These calculated values have been blurred a little, so none is exact

When substitutional Ta on the Hf sublattice in polar orthorhombic HfO2 is calculated with approximate HSE06, the CBM-referenced depth of ε(+1/0) is 1.34 eV.